Estimates for ideal, clean interfaces

Q: What does ML-estimated r2SCAN+rVV10 give for Nb3Au(110) [Pm-3n] deposited on Cu2ZnGeS4(110) [I-42m] (remark: this method failed a lab check: work of separation)?
A: The work of interfacial separation is 2.76 J/m^2.

Q: What does ML-estimated r2SCAN+rVV10 give for Tl(0001)/WO$_{3}$(001) (monoclinic tungsten trioxide type) (remark: this method failed a lab check: a work of adhesion's change between two substrates)?
A: The work of separation (WoS) is 0.67 J/m^2.

Task: estimate the ML-estimated r2SCAN+rVV10 result for PbBrF(001) (P4/nmm) deposited on PbS(100) (Fm-3m).
Answer: work of interfacial separation 0.38 J/m^2

Task: estimate the ML-estimated r2SCAN+rVV10 result for Co$_{2}$Si(101) (Pnma) deposited on ZrS(001) (P4/nmm).
Answer: work of interfacial separation 2.29 J/m^2

Q: What does ML-estimated r2SCAN+rVV10 give for CuBS$_{2}$(103) (I-42d) deposited on CaMg$_{2}$Bi$_{2}$(10-11) (P-3m1)?
A: The work of interfacial separation is 1 J/m^2.

Q: What does ML-estimated r2SCAN+rVV10 give for HfSi(001) (Pnma) deposited on Nb$_{5}$Se$_{4}$(110) (I4/m)?
A: The work of interfacial separation is 1.51 J/m^2.

Task: estimate the ML-estimated r2SCAN+rVV10 result for CuAl$_{2}$(110) (I4/mcm) deposited on TiAl$_{3}$(101) (I4/mmm).
Answer: work of interfacial separation 2.91 J/m^2

Q: What does ML-estimated r2SCAN+rVV10 give for I4/mcm W5Si3(101) on Pnnm FeSe2(010) (remark: this method failed a lab check: work of separation)?
A: The work of interfacial separation is 2.23 J/m^2.

Q: What does ML-estimated r2SCAN+rVV10 give for YMg(100) (Pm-3m) deposited on ScGe$_{2}$(001) (Cmcm)?
A: The work of interfacial separation is 2.68 J/m^2.

Task: estimate the ML-estimated r2SCAN+rVV10 result for Cu$_{3}$Au(100) (Pm-3m) deposited on Ba$_{2}$Nb$_{5}$O$_{9}$(001) (P4/mmm).
Answer: work of interfacial separation 1.35 J/m^2

Task: estimate the ML-estimated r2SCAN+rVV10 result for Cu$_{2}$CdSiS$_{4}$(010) (Pmn2$_{1}$) deposited on Cu$_{2}$ZnSiS$_{4}$(010) (Pmn2$_{1}$).
Answer: work of interfacial separation 0.84 J/m^2

Q: What does ML-estimated r2SCAN+rVV10 give for Zr$_{5}$Al$_{3}$C(10-10) (P6$_{3}$/mcm) deposited on Sr$_{3}$Ti$_{2}$O$_{7}$(001) (I4/mmm) (remark: this method failed a lab check: work of separation)?
A: The work of interfacial separation is 1.34 J/m^2.

Q: What does ML-estimated r2SCAN+rVV10 give for Mg(10-10) (P6$_{3}$/mmc) deposited on TiGa$_{3}$(001) (I4/mmm)?
A: The work of interfacial separation is 2.03 J/m^2.

Task: estimate the ML-estimated r2SCAN+rVV10 result for Ir$_{2}$P(100) (Fm-3m) deposited on Er$_{2}$O$_{2}$Se(01-11) (P-3m1) (remark: this method failed a lab check: work of separation).
Answer: work of interfacial separation 1.76 J/m^2

Q: What does ML-estimated r2SCAN+rVV10 give for YIr$_{2}$(110) (Fd-3m) deposited on AlInAs$_{2}$(100) (P-4m2) [zincblende (110)] (remark: this method failed a lab check: work of separation)?
A: The work of interfacial separation is 2.63 J/m^2.

Q: What does ML-estimated r2SCAN+rVV10 give for I41md TaAs(001) on P-3m1 Ta2C(0001)?
A: The work of interfacial separation is 4.59 J/m^2.

Q: What does ML-estimated r2SCAN+rVV10 give for FeAl$_{3}$Si$_{2}$(001) (Pbcn) deposited on Ti$_{8}$C$_{5}$(01-12) (R-3m)?
A: The work of interfacial separation is 3.57 J/m^2.

Q: What does ML-estimated r2SCAN+rVV10 give for Y(0001)/Ni$_{2}$B(112) (CuAl2 type) (remark: this method has passed no lab check, and failed one on pairs that react)?
A: The work of separation (WoS) is 4.05 J/m^2.

Task: estimate the ML-estimated r2SCAN+rVV10 result for In(001) (I4/mmm) deposited on BaMg$_{2}$Sb$_{2}$(0001) (P-3m1) (remark: this method failed a lab check: work of separation).
Answer: work of interfacial separation 0.71 J/m^2

Task: estimate the ML-estimated r2SCAN+rVV10 result for Cmcm Zr3AlN(001) on Ccce AuSn4(001).
Answer: work of interfacial separation 2.11 J/m^2

Task: estimate the ML-estimated r2SCAN+rVV10 result for Fm-3m CaF2(110) on Fm-3m RbF(100).
Answer: work of interfacial separation 0.45 J/m^2

Q: What does ML-estimated r2SCAN+rVV10 give for P42/mnm IrO2(101) on R-3m LaCuO2(11-20) (remark: this method failed a lab check: work of separation)?
A: The work of interfacial separation is 1.13 J/m^2.

Q: What does ML-estimated r2SCAN+rVV10 give for Fe(110) (Im-3m) deposited on BaSe$_{3}$(100) (P-42$_{1}$m) (remark: this method failed a lab check: work of separation)?
A: The work of interfacial separation is 2.34 J/m^2.

Task: estimate the ML-estimated r2SCAN+rVV10 result for Fd-3m LuRh2(111) on P6/mmm YCo5(11-21).
Answer: work of interfacial separation 3.83 J/m^2

Q: What does ML-estimated r2SCAN+rVV10 give for Ta(110) (Im-3m) deposited on ErMg(100) (Pm-3m)?
A: The work of interfacial separation is 2.95 J/m^2.

Q: What does ML-estimated r2SCAN+rVV10 give for PtIn$_{2}$(110) (Fm-3m) deposited on KCl(100) (Fm-3m) (remark: this method failed a lab check: work of separation)?
A: The work of interfacial separation is 0.33 J/m^2.

Task: estimate the ML-estimated r2SCAN+rVV10 result for Cu(111) (Fm-3m) deposited on Ni$_{2}$In$_{3}$(10-10) (P-3m1).
Answer: work of interfacial separation 2.7 J/m^2

Task: estimate the ML-estimated r2SCAN+rVV10 result for YbIn(110) (Pm-3m) deposited on Cu$_{3}$Au(111) (Pm-3m).
Answer: work of interfacial separation 2.61 J/m^2

Q: What does ML-estimated r2SCAN+rVV10 give for Fe$_{3}$Si(110) (Fm-3m) deposited on TaTe$_{4}$(110) (P4/mcc)?
A: The work of interfacial separation is 1.53 J/m^2.

Task: estimate the ML-estimated r2SCAN+rVV10 result for NiB(010) (Cmcm) deposited on MoB$_{2}$(10-11) (R-3m).
Answer: work of interfacial separation 3.73 J/m^2

Q: What does ML-estimated r2SCAN+rVV10 give for NiAl(110)/Li$_{3}$PO$_{4}$(110) (lithiophosphate type) (remark: this method failed a lab check: a work of adhesion's change between two substrates)?
A: The work of separation (WoS) is 0.57 J/m^2.

Task: estimate the ML-estimated r2SCAN+rVV10 result for Al(110) (Fm-3m) deposited on LiI(110) (Fm-3m) (remark: this method failed a lab check: work of separation).
Answer: work of interfacial separation 0.3 J/m^2